# Output of a DFT surrogate for possibly hypothetical materials (not calculations)

crystal	symmetry	functional	N(EF) [per eV per atom]
Mg3PtNi2	P-3m1, #164	ML-r2SCAN	0.370